The numbers that follow are not calculations or measurements: all are machine-learned estimates of what the specified method would give. Some random noise has been added.

The ML-predicted r²SCAN prediction for the work of separation of an interface holding 1/2 ML of B between Tl(0001) and PtCoO2(11-20) (remark: not checked against measurements) is about 0.4 J/m^2.
As for tungsten carbide-structured TaN(10-10) covered first with an amount of S equivalent to 1/2 ML and then with TiN(001) (remark: not checked against measurements), the interfacial work of separation with ML-predicted r²SCAN comes out at 0.2 J/m^2.
We consider an overlayer of Sn(100) on V-terminated SrVO3(001) with an amount of Mg equivalent to 0.25 ML at the buried interface (remark: not checked against measurements), for which the ML-predicted r²SCAN relaxed film-substrate work of separation is 0.6 J/m^2.
Within the ML-predicted r2SCAN+rVV10 approximation, the separation energy per unit area (after relaxation, impurity kept on the side that minimizes the energy) for the Al(001)/SrVO3(110) interface with 1.2e15 N atoms per square centimetre (remark: this method has passed no lab check, and failed one on pairs that react) takes the value 2.04 J/m^2.
ML-predicted r²SCAN puts the film-substrate work of separation (including relaxation, with the impurity remaining on the surface where it is more stable) for the Sn(100)/ε-TaN-structured TaN(11-20) junction incorporating 1.17 ML of S (remark: not checked against measurements) at 0.15 J/m^2.
For Cd(0001) bonded to Ti2N(110) with a sheet density of 1.2e15 Cl atoms per cm² in between (remark: this method has passed no lab check, and failed one on pairs that react), the ML-predicted r2SCAN+rVV10 relaxed work of separation (cost per unit area of detaching the film, with the impurity on the more favourable face) is 0.7 J/m^2.
